Estimated by a model fitted to DFT

Crystal & System & Theory & Pairing energy (positive means attraction) for neutral defects [eV] \\
\hline
ferroelectric orthorhombic hafnium oxide & defect pair of nitrogen replacing oxygen and vanadium at an interstitial site & surrogate hybrid DFT (HSE06) & 3 \\